formula  method  remark  valence band lineup (film measured from the substrate) [eV]
trigonal Mg3Sb2(0001)/monoclinic AlGa3N4(010) [wurtzite (11-20)] interface  ML-r2SCAN+rVV10 with HSE06 band edges  -  2.08
hexagonal Sc2O2S(0001)/sillenite-type Bi12GeO20(110) interface  ML-r2SCAN+rVV10 with HSE06 band edges  -  0.80
I-4 ZnAl2Te4(100) on Fm-3m HfO2(111)  ML-r2SCAN+rVV10 with HSE06 band edges  -  1.49
orthorhombic CdP2(110)/tetragonal AlInP2(112) [zincblende (110)] interface  ML-r2SCAN+rVV10 with HSE06 band edges  -  0.15
Fm-3m PbSe(111) on I41/amd CaCrO4(100)  ML-r2SCAN+rVV10 with HSE06 band edges  -  3.53
cubic Cu3TaSe4(110)/cubic ZrO2(110) interface  ML-r2SCAN+rVV10 with HSE06 band edges  -  2.18
Fm-3m CaO(100) on Pa-3 RuTe2(100)  ML-r2SCAN+rVV10 with HSE06 band edges  -  -0.13
CrVO4-type InVO4(010)/CuScSe2(101) [I-42d] interface  ML-r2SCAN+rVV10 with HSE06 band edges  -  -2.96
Pmc21 AlGaN2(010) [wurtzite (10-10)] on F-43m SiC(110)  ML-r2SCAN+rVV10 with HSE06 band edges  -  -1.17
R-3m CdCN2(01-12) on P63/mmc MoSe2(0001), fit 2  ML-r2SCAN+rVV10 with HSE06 band edges  -  -0.16
cubic ErAuSn(110)/tetragonal AlGaAs2(100) [zincblende (110)] interface, coincidence cell 2  ML-r2SCAN+rVV10 with HSE06 band edges  4f levels left out  0.96
rhombohedral Bi2Se3(0001)/hexagonal WSe2(0001) interface  ML-r2SCAN+rVV10 with HSE06 band edges  -  -0.68